Rough figures, taken from calculations and perturbed at random.

With approximate r2SCAN, the unrelaxed W_sep for crystalline PdRe in contact with a-ZrO₂ (remark: a learned potential made the glass) is 2.38 J/m2.
Question: For the complex formed by B at the Si position and a Si antisite on the N site in β-N₄Si₃ (remark: B_Si–Si_N(-2) can rearrange into a lower defect; B_Si–Si_N can rearrange into a lower defect), what is the metastable trap level Et − Ev (2−/−) in approximate HSE06? Answer: 2.98 eV.
The dopant energy at the interface relative to that in bulk Si₀.₅Ge₀.₅ that approximate r2SCAN assigns to Te substituting for Ge or Si at the Si₀.₅Ge₀.₅/Si(001) heterointerface (0.84×10¹⁴ per cm²) (remark: the alloy is an ordered stand-in) is about -0.1 eV.
At the approximate r2SCAN level, the dopant energy in bulk In₀.₂₅Ga₀.₇₅As relative to bulk GaAs for N incorporated on the As sublattice at the In₀.₂₅Ga₀.₇₅As-on-GaAs(001) interface (1.56×10¹⁴ per cm²) is about -0.18 eV.
The approximate HSE06 data give the pairing energy for neutral defects (energy released on pairing) for the complex formed by Al at the Hf position and Ta at the Hf position in ordered Hf₀.₅Zr₀.₅O₂ (#7, an ordered alloy) as 3.8 eV.
Applied to the complex formed by Zr at the Hf position and a Cu interstitial defect in baddeleyite-type HfO₂, approximate HSE06 gives the pairing energy for neutral defects (energy released on pairing) as 0.2 eV.
For substitutional Bi on the As or P site at the In₀.₅Al₀.₅As/InP(001) heterointerface (1.43×10¹⁴ per cm²), we find the approximate HSE06 energy change on moving the impurity from the main interface site to the P site in the second atomic layer of InP to be -0.04 eV.
